# Predictions of a model fitted to DFT (not calculations)

Within ML-r2SCAN, a neutral O vacancy in Li2HfVO6 [R3] is found to have a change in net magnetic moment per vacancy of 0.018 μB.
Within ML-PBEsol, V_{Mn}[0] in HfMnSi₂ [Pbam] is found to have a change in net magnetic moment per vacancy of 0.483 μB.
Within ML-r2SCAN+rVV10, V_{O}[0] in ZnIn₂O₄ [Fd3̄m] is found to have a change in net magnetic moment per vacancy of -0.001 μB.
Within ML-r2SCAN, V_{O}[0] in ThHfO₄ [I4₁/a] is found to have a change in net magnetic moment per vacancy of -0.002 μB.